{"formula": "a-SnGaTe (atomic ratio Sn:Ga:Te = 19:13:68)", "xc": "ML-r2SCAN+rVV10", "remark": "a learned potential made the glass", "E_form [eV/atom]": -0.1}
{"formula": "Mg5Zr7BiC3N10", "sg": "P4mm", "xc": "ML-r2SCAN meta-GGA", "bulk elastic modulus [GPa]": 184}
{"formula": "K6NpOs2F18", "sg": "P-3m1", "xc": "ML-r2SCAN meta-GGA", "bulk elastic modulus [GPa]": 33}
{"formula": "tungsten disulfide monolayer/nickel disilicide (111) interface", "xc": "ML-r2SCAN+rVV10 with HSE06 band edges", "remark": "this method failed a lab check", "Schottky barrier height for electrons [eV]": 0.7}